Learned estimates of DFT results for real and hypothetical materials.

Calculations on the (100) surface of Na3VOSe3 (#36) (from the bulk band edges) with ML-HSE yield an ionization energy of 5.68 eV.

Calculations on Pnma BaCu2Se2(101) on Fm-3m CdO(100) with ML-r²SCAN+rVV10 (remark: this method failed a lab check) yield an interface separation energy of 0.92 J m⁻².